Estimates from a network trained on simulations for real and hypothetical materials

ML-r2SCAN gives SrZr8HgO18 in Pma2 a κ_L (avg., isotopically pure, 300 K, r2SCAN-BTE) of 2.4 W/(m K). ML-r2SCAN predicts that Ba3HoScO6 in R-3c (T/K = 300) has a lattice thermal conductivity κ_pure of isotopically pure material of 4 W/(m K). ML-r2SCAN predicts that NiZnO2 in R-3m (T/K = 300) has a lattice thermal conductivity κ_pure of isotopically pure material of 12 W/(m K). ML-r2SCAN gives SrAc2O4 in I-42d a κ_L (avg., isotopically pure, 300 K, r2SCAN-BTE) of 2.3 W/(m K). ML-r2SCAN+rVV10 gives SmSeCl in Pnma (T/K = 300) a lattice thermal conductivity κ_pure of isotopically pure material of 2.5 W/(m K). ML-r2SCAN+U gives LaIrO4 in C2/c (T/K = 300) a lattice thermal conductivity κ_pure of isotopically pure material of 6 W/(m K). ML-r2SCAN predicts that In5O5(OH)Cl4 in P4/m (T/K = 300) has a lattice thermal conductivity κ_pure of isotopically pure material of 2.5 W/(m K). ML-r2SCAN predicts that Ti(SO4)(OH)2 in Pnma (at 300 K) has a lattice thermal conductivity κ_pure of isotopically pure material of 2.0 W/(m K).